{"compound": "a-WO3-Al2O3-ZrO2 (molar ratio 69.5:22:8.5)", "method": "ML-r2SCAN+rVV10", "remark": "a learned potential made the glass", "volumetric mass density [g/cm^3]": 4.92}
{"compound": "a-Te₀.₈₈Sn₀.₁₂", "method": "ML-r2SCAN+rVV10", "remark": "a learned potential made the glass", "volumetric mass density [g/cm^3]": 5.91}